Predictions of a model fitted to DFT for real and hypothetical materials.

ML-r2SCAN with HSE06's shift run on a-Si21Zr12.3O66.7 (remark: a learned potential made the glass; this method failed a lab check) finished: refractive index at a wavelength of 633 nm = 1.704
ML-r2SCAN with HSE06's shift run on amorphous W81Bi12Zr7 oxide (remark: a learned potential made the glass; this method failed a lab check) finished: refractive index at a wavelength of 633 nm = 1.949
ML-r2SCAN with HSE06's shift run on a-Al33.9Na10.1O55.9 (remark: a learned potential made the glass; this method failed a lab check) finished: refractive index at a wavelength of 633 nm = 1.603
ML-r2SCAN with HSE06's shift run on amorphous Ta65As35 oxide (remark: a learned potential made the glass; this method failed a lab check) finished: refractive index at a wavelength of 633 nm = 1.983
ML-r2SCAN with HSE06's shift run on a-Si14.3P10.5Zn10.1O65 (remark: a learned potential made the glass; this method failed a lab check) finished: refractive index at a wavelength of 633 nm = 1.556
ML-r2SCAN with HSE06's shift run on a-La37.9Lu4.2O47.5N10.4 (remark: a learned potential made the glass; this method failed a lab check) finished: refractive index at a wavelength of 633 nm = 2.238
ML-r2SCAN with HSE06's shift run on amorphous As82Hf18 oxide (remark: a learned potential made the glass; this method failed a lab check) finished: refractive index at a wavelength of 633 nm = 1.805
ML-r2SCAN with HSE06's shift run on amorphous Sr39Si36Mo25 oxynitride with 13% N (remark: a learned potential made the glass; this method failed a lab check) finished: refractive index at a wavelength of 633 nm = 1.818
ML-r2SCAN with HSE06's shift run on amorphous Sb41Sn24W18Ga17 oxide (remark: a learned potential made the glass; this method failed a lab check) finished: refractive index at a wavelength of 633 nm = 1.997
ML-r2SCAN with HSE06's shift run on a-Hf24.7Si6Zr2.7O66.7 (remark: a learned potential made the glass; this method failed a lab check) finished: refractive index at a wavelength of 633 nm = 1.996
ML-r2SCAN with HSE06's shift run on amorphous Al41Mg39Hf11Si9 oxide (remark: a learned potential made the glass; this method failed a lab check) finished: refractive index at a wavelength of 633 nm = 1.712
ML-r2SCAN with HSE06's shift run on amorphous Zr41Ti34Mo16W9 oxide (remark: a learned potential made the glass; this method failed a lab check) finished: refractive index at a wavelength of 633 nm = 2.191
ML-r2SCAN with HSE06's shift run on a-Si34.2B3.2Ba2.8O27.5N32.3 (remark: a learned potential made the glass; this method failed a lab check) finished: refractive index at a wavelength of 633 nm = 1.778
ML-r2SCAN with HSE06's shift run on a-Zr21.6La17O46.6N14.7 (remark: a learned potential made the glass; this method failed a lab check) finished: refractive index at a wavelength of 633 nm = 2.301
ML-r2SCAN with HSE06's shift run on amorphous W85Mg15 oxide (remark: a learned potential made the glass; this method failed a lab check) finished: refractive index at a wavelength of 633 nm = 1.864
ML-r2SCAN with HSE06's shift run on amorphous Ti28La27Te23Zr22 oxide (remark: a learned potential made the glass; this method failed a lab check) finished: refractive index at a wavelength of 633 nm = 2.153
ML-r2SCAN with HSE06's shift run on a-Si17In12.8P4.9O65.3 (remark: a learned potential made the glass; this method failed a lab check) finished: refractive index at a wavelength of 633 nm = 1.673
ML-r2SCAN with HSE06's shift run on a-Ti15.17Hf10.74W4.74Ta0.95O68.4 (remark: a learned potential made the glass; this method failed a lab check) finished: refractive index at a wavelength of 633 nm = 2.203
ML-r2SCAN with HSE06's shift run on amorphous Nb67La21Ti12 oxide (remark: a learned potential made the glass; this method failed a lab check) finished: refractive index at a wavelength of 633 nm = 2.155
ML-r2SCAN with HSE06's shift run on a-Al28.3La9.4Ta1.6O60.6 (remark: a learned potential made the glass; this method failed a lab check) finished: refractive index at a wavelength of 633 nm = 1.800
ML-r2SCAN with HSE06's shift run on amorphous Ca77Ge17Hf6 oxide (remark: a learned potential made the glass; this method failed a lab check) finished: refractive index at a wavelength of 633 nm = 1.840
ML-r2SCAN with HSE06's shift run on a-La20.4Ga19.6O60 (remark: a learned potential made the glass; this method failed a lab check) finished: refractive index at a wavelength of 633 nm = 1.981
ML-r2SCAN with HSE06's shift run on a-Al16.2Hf10.5Zr9.4O64 (remark: a learned potential made the glass; this method failed a lab check) finished: refractive index at a wavelength of 633 nm = 1.963
ML-r2SCAN with HSE06's shift run on amorphous Hf52Nb20W16La12 oxide (remark: a learned potential made the glass; this method failed a lab check) finished: refractive index at a wavelength of 633 nm = 2.072
ML-r2SCAN with HSE06's shift run on amorphous Zn86Sn7Cu7 oxide (remark: a learned potential made the glass; this method failed a lab check) finished: refractive index at a wavelength of 633 nm = 2.106
ML-r2SCAN with HSE06's shift run on a-Hf20Ta9.8Si1.9O68.3 (remark: a learned potential made the glass; this method failed a lab check) finished: refractive index at a wavelength of 633 nm = 2.069
ML-r2SCAN with HSE06's shift run on a-Hf12.7Ti11.7Si9O66.7 (remark: a learned potential made the glass; this method failed a lab check) finished: refractive index at a wavelength of 633 nm = 2.006
ML-r2SCAN with HSE06's shift run on a-(ZrO2)0.684(Bi2O3)0.316 (remark: a learned potential made the glass; this method failed a lab check) finished: refractive index at a wavelength of 633 nm = 2.308
ML-r2SCAN with HSE06's shift run on a-Sn18Si9.3Ga7.3O65.5 (remark: a learned potential made the glass; this method failed a lab check) finished: refractive index at a wavelength of 633 nm = 1.861
ML-r2SCAN with HSE06's shift run on amorphous Nb33Ta31Ti29Zr7 oxide (remark: a learned potential made the glass; this method failed a lab check) finished: refractive index at a wavelength of 633 nm = 2.210
ML-r2SCAN with HSE06's shift run on amorphous La90Zr10 oxynitride with 28% N (remark: a learned potential made the glass; this method failed a lab check) finished: refractive index at a wavelength of 633 nm = 2.319
ML-r2SCAN with HSE06's shift run on a-Si28.4Zn12.2O40.4N19 (remark: a learned potential made the glass; this method failed a lab check) finished: refractive index at a wavelength of 633 nm = 1.757